Neural-network predictions (not simulated directly):

Task: estimate the ML-r²SCAN result for Mn6Zn3PdPt2 (F-43m).
Answer: bulk modulus B 123 GPa

Q: What does ML-r²SCAN+rVV10 give for La₃Sb₂Te (P-3m1, no. 164)?
A: The enthalpy of formation is -1.68 eV per atom.